Machine-learning estimates, not calculations

Fm-3m Ir(111) on I4/mcm W5Si3(101); estimated r2SCAN+rVV10; work of separation: 5.3 J m⁻²
Cd(0001) on tugarinovite-type WO₂(100); estimated r2SCAN+rVV10 (remark: this method has passed no lab check, and failed one on pairs that react); work of separation: 0.8 J m⁻²
Pm3̄n Mo₃Ge(111)/Fm3̄m Rb₂PtCl₆(111); estimated r2SCAN+rVV10 (remark: this method failed a lab check: work of separation); work of separation: 1.7 J m⁻²
P6₃/mcm Ti₅Si₃(101̄1)/R3̄m Bi₂Te₂S(0001); estimated r2SCAN+rVV10 (remark: this method failed a lab check: work of separation); work of separation: 1.7 J m⁻²
P6₃/mmc C(0001)/Pm3̄m TiRe(111); estimated r2SCAN+rVV10; work of separation: 2 J m⁻²
P4/nmm PbBrF(001)/C2/m CuNbO₃(110); estimated r2SCAN+rVV10; work of separation: 0.3 J m⁻²
P6₃/mmc Hf(101̄1)/P6/mmm NbB₂(101̄1); estimated r2SCAN+rVV10; work of separation: 4.3 J m⁻²
Fm3̄m PtIn₂(111)/Pmmn RuB₂(100); estimated r2SCAN+rVV10; work of separation: 2.3 J m⁻²
Cmcm Pd₃Te₂(010)/P4₂/nmc ZrO₂(100); estimated r2SCAN+rVV10 (remark: this method failed a lab check: work of separation); work of separation: 0.8 J m⁻²
Pnma NiGe(101)/P6₃/mmc C(0001); estimated r2SCAN+rVV10; work of separation: 0.4 J m⁻²
P4/mmm TaRu(101)/I4/mcm V₅Si₃(100); estimated r2SCAN+rVV10; work of separation: 4.7 J m⁻²
Fm3̄m Ir₂P(110)/Fm3̄m Na₂O(110); estimated r2SCAN+rVV10 (remark: this method failed a lab check: work of separation); work of separation: 1.7 J m⁻²